## 6H-SiC(000-1)–ScIn₃ interface
ML-r2SCAN results
γ_int: 1.31 J/m²

## AlN(10-10)–Hf₄CuSi₄ interface
ML-r2SCAN results
γ_int: 2.00 J/m²